# Surrogate-model predictions for materials that may not exist

ML-r2SCAN+rVV10 run on Cs2La2UTe6 (space group #12) finished: mh* = 7.5 m_e
ML-r²SCAN run on NaPbScF6 (space group P-31c) finished: mh* = 1.26 m_e